| Formula | Functional | Remark | Electron barrier from the first layer into the second [eV] |
|---|---|---|---|
| ZnTe/In0.375Al0.625P0.25Sb0.75 heterojunction (substrate: InP(001)) | ML-HSE06+SOC | this method failed a lab check | -0.46 |
| GaP0.6875As0.3125/Al0.8125Ga0.1875As0.75Sb0.25 heterojunction (substrate: AlAs0.8125P0.1875(001)) | ML-HSE06+SOC | this method failed a lab check | -0.14 |